Machine-learning estimates, not calculations

At the estimated hybrid DFT (HSE06) level, the Pt–Ag complex (PtSi–AgSi) in elemental silicon (Si) shows a binding energy (positive if they attract) (between neutral defects) of 1.54 eV. At the estimated hybrid DFT (HSE06) level, a complex of Br replacing As and Na replacing Al in AlAs shows a binding energy (positive if they attract) (Br_As(0) + Na_Al(-2) → Br_As–Na_Al(-2)) of 0.92 eV. At the ML-predicted DFT (r2SCAN) level, Coᵢ diffusion in gallium monoarsenide (GaAs) (net charge 0) shows a migration barrier of 0.29 eV. According to ML-estimated hybrid DFT (HSE06), the vacancy–vacancy complex (VSi–VN) in beta-trisilicon tetranitride has a binding energy (positive if they attract) (v_N(-1) + v_Si(-4) → v_N–v_Si(-5)) of -0.39 eV. According to ML-hybrid DFT (HSE06), the Cu–W complex (Cuᵢ–W_Zr) in baddeleyite (zirconium(IV) oxide) has a binding energy (positive if they attract) (W_Zr(+2) + Cu_i(+1) → W_Zr–Cu_i(+3)) of 0.07 eV. At the ML-estimated hybrid DFT (HSE06) level, the Na–Co complex (Naᵢ–Coᵢ) in 4H-carborundum (P6₃mc, #186) shows a binding energy (positive if they attract) (Co_i(-1) + Na_i(+1) → Co_i–Na_i(0)) of 0.86 eV. At the ML-predicted DFT (r2SCAN) level, Iᵢ diffusion in cubic yttrium sesquioxide (Y₂O₃) (Ia-3, #206) (bixbyite, singly positive) shows a migration barrier of 1.27 eV. At the ML-hybrid DFT (HSE06) level, the Ni–Br complex (Niᵢ–Br_O) in cubic scandium sesquioxide shows a binding energy (positive if they attract) (Br_O(+1) + Ni_i(+3) → Br_O–Ni_i(+4)) of -0.51 eV. At the ML-hybrid DFT (HSE06) level, the C–S complex (Cᵢ–S_Ge) in germanium (Ge) shows a binding energy (positive if they attract) (S_Ge(+1) + C_i(0) → S_Ge–C_i(+1)) of 1.7 eV. According to ML-predicted DFT (r2SCAN), Cd migration by the vacancy mechanism in TiN (Fm-3m) (rock-salt, on Ti's site, paired with a vacancy of Ti) has a migration barrier of 3.38 eV. According to ML-predicted hybrid DFT (HSE06), the Sn–F complex (SnGa–FN) in gallium mononitride (GaN) (remark: shallow levels aren't counted) has a transition level above valence band (+3/+1) of 1.44 eV. According to estimated hybrid DFT (HSE06), a vanadium interstitial next to Ca incorporated on the Al sublattice in corundum (aluminum(III) oxide) has a binding energy (positive if they attract) (Fermi level at mid-gap) of 1.16 eV. According to ML-estimated hybrid DFT (HSE06), Pdᵢ diffusion in cubic red copper oxide (Cu₂O) (Pn-3m, #224) (cuprite, net charge 0) has a migration barrier of 0.56 eV. At the ML-estimated hybrid DFT (HSE06) level, Ga on N's site next to interstitial H in Si2N2O (Cmc21) (remark: shallow levels aren't counted) shows a transition level above valence band (-1/-3) of 5.92 eV. According to ML-hybrid DFT (HSE06), the Zn–B complex (ZnW–BW) in tungstenite (tungsten(IV) sulfide) (P6₃/mmc, #194) (remark: shallow levels aren't counted) has a transition level above valence band (0/-1) of 0.29 eV. At the ML-estimated hybrid DFT (HSE06) level, the Li–H complex (Liᵢ–Hᵢ) in 2H-tungsten(IV) selenide (remark: shallow levels aren't counted) shows a transition level above valence band (+1/0) of 1.18 eV. According to estimated hybrid DFT (HSE06), Zn on Hf's site next to Zn on Zr's site in HfZrO4 (Pc) (an ordered alloy) (remark: shallow levels aren't counted) has a transition level above valence band (+1/0) of 0.52 eV. According to ML-hybrid DFT (HSE06), Cl on O's site next to Sr on Ga's site in β-Ga2O3 (C2/m) has a binding energy (positive if they attract) (Cl_O(+1) + Sr_Ga(+1) → Cl_O–Sr_Ga(+2)) of 0.11 eV. According to surrogate hybrid DFT (HSE06), the La–Cd complex (LaSn–CdSn) in alpha-tin(II) oxide (P4/nmm, #129) has a binding energy (positive if they attract) (Cd_Sn(0) + La_Sn(-1) → Cd_Sn–La_Sn(-1)) of 0.5 eV. According to ML-predicted hybrid DFT (HSE06), the Fe–vacancy complex (Feᵢ–V_Al) in aluminium nitride (AlN) has a binding energy (positive if they attract) (Fermi level at the conduction band's bottom) of 1.39 eV. According to surrogate hybrid DFT (HSE06), the Cd–C complex (CdB–CAs) in cubic boron monoarsenide (remark: shallow levels aren't counted) has a transition level above valence band (-1/-2) of 1.19 eV. According to estimated hybrid DFT (HSE06), the Ga–Be complex (GaLa–BeAl) in rhombohedral lanthanum aluminium oxide (R-3c, #167) (remark: shallow levels aren't counted) has a transition level above valence band (+1/0) of 0.75 eV. At the surrogate hybrid DFT (HSE06) level, Mn on Zn's site next to a vacancy of Zn in zinc-blende ZnS (F-43m) shows a binding energy (positive if they attract) (Mn_Zn(+1) + v_Zn(0) → Mn_Zn–v_Zn(+1)) of 0.33 eV. At the ML-estimated hybrid DFT (HSE06) level, the Co–Lu complex (Coᵢ–Lu_Hf) in monoclinic hafnium(IV) oxide (P2₁/c, #14) (remark: shallow levels aren't counted) shows a transition level above valence band (+2/+1) of 1.57 eV.